Learned estimates of DFT results for possibly hypothetical materials (not simulated directly)

CuAu(101)/LiF(110) (rock salt type) by ML-r2SCAN+rVV10 with HSE06 band edges => electron barrier 6.30 eV